A fitted model's guesses for possibly hypothetical materials (not first-principles results).

Ge7PdO16 [Immm], temperature: 300 by ML-r2SCAN meta-GGA → isotopically pure average lattice thermal conductivity at 300 K (r2SCAN, BTE) 37 W/(m K)
Cs2Nd2(MnO3)(TeO3)I4 [P21/m], temperature: 300 by ML-r2SCAN meta-GGA → isotopically pure average lattice thermal conductivity at 300 K (r2SCAN, BTE) 0.5 W/(m K)
ordered Mg0.25Zn0.75Se [P-43m] by ML-r2SCAN meta-GGA → isotopically pure average lattice thermal conductivity at 300 K (r2SCAN, BTE) 14 W/(m K)
NaMgInP2 [Cccm], temperature: 300 by ML-r2SCAN meta-GGA → isotopically pure average lattice thermal conductivity at 300 K (r2SCAN, BTE) 1.4 W/(m K)
Zn3SrSe4 [I-42m], calculated at 300 K by ML-r²SCAN+rVV10 → lattice thermal conductivity κ_pure of isotopically pure material 1.9 W/(m K)
La2Sc2Ga2Te5O4 [C2/c], calculated at 300 K by ML-r2SCAN meta-GGA → lattice thermal conductivity κ_pure of isotopically pure material 2.0 W/(m K)
NiMnGa4S8 [C2], at 300 K by ML-r2SCAN meta-GGA → lattice thermal conductivity κ_pure of isotopically pure material 9 W/(m K)
Pb4Sn2TaPO13 [Pmn21] by ML-r2SCAN meta-GGA → isotopically pure average lattice thermal conductivity at 300 K (r2SCAN, BTE) 0.9 W/(m K)
Sr3AsN [Pnma], calculated at 300 K by ML-r²SCAN+rVV10 → lattice thermal conductivity κ_pure of isotopically pure material 1.7 W/(m K)
Y2Zn4ThO4S5 [P-4m2], calculated at 300 K by ML-r2SCAN meta-GGA → lattice thermal conductivity κ_pure of isotopically pure material 7 W/(m K)
Ta2Zn3Hg2TeO12 [R3], calculated at 300 K by ML-r2SCAN meta-GGA → lattice thermal conductivity κ_pure of isotopically pure material 1.4 W/(m K)
Y5Ga2Au3O10 [P-1], temperature: 300 by ML-r2SCAN meta-GGA → isotopically pure average lattice thermal conductivity at 300 K (r2SCAN, BTE) 4 W/(m K)
Ba3I4Cl2 [P3221] by ML-r²SCAN+rVV10 → isotopically pure average lattice thermal conductivity at 300 K (r2SCAN, BTE) 0.5 W/(m K)
NaPbBiS3 [P21/m], calculated at 300 K by ML-r²SCAN+rVV10 → lattice thermal conductivity κ_pure of isotopically pure material 1.0 W/(m K)
LuNb2Al9O18 [P1], at 300 K by ML-r2SCAN meta-GGA → lattice thermal conductivity κ_pure of isotopically pure material 8 W/(m K)
ordered K2.5Li0.5As [P63/mmc] by ML-r²SCAN+rVV10 → isotopically pure average lattice thermal conductivity at 300 K (r2SCAN, BTE) 0.9 W/(m K)